Estimates, from a fitted model

Columns: ML-estimated shear modulus [GPa]; ML-estimated tensile modulus [GPa]; ML-estimated highest optical mode frequency [cm^-1]
iron titanium lead sulfide FeTi3PbS9: 26.5, 66, 413
C2/c MnNi(GeO3)2: 56, 139, 844
tantalum titanium carbide Ta2TiC (P63/mmc, hexagonal): 108, 274, 637
Mg0.9Zn2.1As1.4925Bi0.4975Te0.01: 24.8, 63, 250
molybdenum tin boride MoSnB: 100, 250, 617
Sb3B0.4Al1.6: 28.3, 71, 548
Se0.91Ge0.09: 9.5, 24.5, 301
NbSi1.92Ge0.08: 151, 356, 405